Machine-learning estimates, not calculations

When Ni diffusing interstitially in 4H-silicon carbide (q = +2) is calculated with surrogate DFT-r2SCAN, the migration barrier is 2.38 eV.

When Co migration by the interstitial mechanism in ZrO2 [P21/c] (monoclinic, charge +3) is calculated with estimated DFT-r2SCAN, the migration barrier is 3.45 eV.

When Pt migration by the interstitial mechanism in ZrSiO4 [I41/amd] (zircon-type, charge +2) is calculated with ML-estimated DFT-r2SCAN, the migration barrier is 1.06 eV.

We ran ML-predicted DFT-HSE06 on S diffusing interstitially in zinc telluride (q = 0) and found that its migration barrier is 0.69 eV.

We ran surrogate DFT-HSE06 on Ni diffusing interstitially in gallium nitride (q = +3) and found that its migration barrier is 1.44 eV.

When diffusion of the Cd_Y-Vac_Y complex in bixbyite yttrium oxide (q = -3) is calculated with ML-predicted DFT-HSE06, the migration barrier is 2.56 eV.

We ran ML-estimated DFT-r2SCAN on Ge diffusing interstitially in bixbyite indium oxide (q = +4) and found that its migration barrier is 1.55 eV.

When diffusion of the C_P-Vac_P complex in indium phosphide (q = -2) is calculated with ML-DFT-r2SCAN, the migration barrier is 2.17 eV.

When diffusion of the As_Pt-Vac_Pt complex in platinum is calculated with ML-DFT-r2SCAN, the migration barrier is 1.04 eV.

When diffusion of the Si_O-Vac_O complex in corundum alumina (q = 0) is calculated with surrogate DFT-r2SCAN, the migration barrier is 3.59 eV.

When W diffusing interstitially in bulk 2H-molybdenum disulfide (q = +1) is calculated with ML-predicted DFT-r2SCAN, the migration barrier is 1.3 eV.

When Y migration by the vacancy mechanism in CaF2 [Fm-3m] (fluorite-type, on Ca's site, paired with a vacancy of Ca, charge -1) is calculated with ML-DFT-r2SCAN, the migration barrier is 2.82 eV.

We ran ML-DFT-r2SCAN on Zr diffusing interstitially in zinc blende boron arsenide (q = +1) and found that its migration barrier is 2.98 eV.

When S diffusing interstitially in aluminum arsenide (q = 0) is calculated with ML-DFT-r2SCAN, the migration barrier is 1.08 eV.

We ran ML-estimated DFT-r2SCAN on diffusion of the La_Si-Vac_Si complex in silicon (q = -1) and found that its migration barrier is 2.3 eV.

When Se diffusing interstitially in diamond-cubic carbon (q = 0) is calculated with ML-DFT-r2SCAN, the migration barrier is 5.28 eV.

When As diffusing interstitially in gallium phosphide (q = +1) is calculated with ML-DFT-r2SCAN, the migration barrier is 0.6 eV.

When Be diffusing interstitially in zinc selenide (q = +2) is calculated with ML-predicted DFT-HSE06, the migration barrier is 0.74 eV.

When Hf diffusing interstitially in gallium arsenide (q = +4) is calculated with ML-DFT-HSE06, the migration barrier is 2.39 eV.

We ran ML-predicted DFT-r2SCAN on diffusion of the F_Ti-Vac_Ti complex in rock salt titanium carbide and found that its migration barrier is 5.2 eV.

We ran ML-DFT-r2SCAN on Ti diffusing interstitially in zinc blende ZnS (q = +4) and found that its migration barrier is 1.88 eV.

When Fe migration by the interstitial mechanism in HfSiO4 [I41/amd] (zircon-type, charge +2) is calculated with ML-estimated DFT-r2SCAN, the migration barrier is 0.55 eV.

When H diffusing interstitially in anatase titanium dioxide (q = -1) is calculated with ML-predicted DFT-r2SCAN, the migration barrier is 0.71 eV.

When Pt diffusing interstitially in rhombohedral lanthanum aluminate (q = +2) is calculated with ML-DFT-HSE06, the migration barrier is 2.84 eV.